Estimated by a model fitted to DFT

cubic LaMg₃(110)/monoclinic Ga₂Se₃(010) interface; estimated r2SCAN+rVV10 (remark: this method failed a lab check: work of separation); work of separation 1.7 J/m²
cubic Rh(100)/orthorhombic PdSi(111) interface; estimated r2SCAN+rVV10; work of separation 4.89 J/m²